Surrogate-model predictions

compound	method	remark	result
Ta(110) on ZrSi(210) (FeB structure)	ML-predicted r2SCAN+rVV10	this method has passed no lab check, and failed one on pairs that react	separation work 3.74 J m-2
Pnma Ru4Si3(001) on Fddd RuAl2(101)	ML-predicted r2SCAN+rVV10	this method failed a lab check: work of separation	ideal work of separation (W_sep) 3.73 J m-2
tetragonal FeNi(001)/tetragonal CuInTe₂(001)	ML-predicted r2SCAN+rVV10	this method failed a lab check: work of separation	ideal work of separation (W_sep) 1.7 J m-2
hexagonal PdTe(101̄0)/cubic FeNi₃(111)	ML-predicted r2SCAN+rVV10	-	ideal work of separation (W_sep) 2.28 J m-2
cubic Co₂MnSi(111)/hexagonal Mo₂GaC(0001)	ML-predicted r2SCAN+rVV10	-	ideal work of separation (W_sep) 4.98 J m-2
Y(0001) coating on Co-terminated CoSi(111)	ML-predicted r2SCAN+rVV10	this method has passed no lab check, and failed one on pairs that react	separation work 3.6 J m-2
orthorhombic ZrSi(010)/monoclinic Ga₂O₃(100)	ML-predicted r2SCAN+rVV10	this method failed a lab check: work of separation	ideal work of separation (W_sep) 0.47 J m-2
Li(110) coating on β-silicon nitride-structured Si₃N₄(0001)	ML-predicted r2SCAN+rVV10	this method failed its lab check	separation work 2.29 J m-2
cubic Cu₃Au(110)/cubic Ir(110)	ML-predicted r2SCAN+rVV10	-	ideal work of separation (W_sep) 5.09 J m-2
HfO₂(011) [Pbca]/rhombohedral InF₃(011̄2)	ML-predicted r2SCAN+rVV10	-	ideal work of separation (W_sep) 1.38 J m-2
CuZn(110) coating on Li₃PO₄(010)	ML-predicted r2SCAN+rVV10	this method failed a lab check: a work of adhesion's change between two substrates	separation work 0.58 J m-2
hexagonal Sc₅Ge₃(0001)/hexagonal TlInS₂(0001)	ML-predicted r2SCAN+rVV10	this method failed a lab check: work of separation	ideal work of separation (W_sep) 1.53 J m-2
cubic PdSb₂(111)/hexagonal ZrB₂(101̄1)	ML-predicted r2SCAN+rVV10	-	ideal work of separation (W_sep) 2.75 J m-2
cubic ScPt₃(100)/hexagonal BeO(112̄0)	ML-predicted r2SCAN+rVV10	this method failed a lab check: work of separation	ideal work of separation (W_sep) 1 J m-2
rhombohedral RbLuS₂(0001)/hexagonal CdBr₂(0001)	ML-predicted r2SCAN+rVV10	-	ideal work of separation (W_sep) 0.24 J m-2
Pm-3m LaPd3(111) on P63/mmc Co(10-11)	ML-predicted r2SCAN+rVV10	-	ideal work of separation (W_sep) 2.8 J m-2